ML estimates

When the (101) surface of SrCaAuGa (Amm2) is calculated with ML-RPBE, the adsorption energy of atomic carbon at the GGA-RPBE level is 3.08 eV. We ran ML-DFT-HSE06 on Ru_Se in IrSbSe (P2_13, cubic) (remark: further charges may be stable) and found that its acceptor level (-/0) above E_v is 0.79 eV.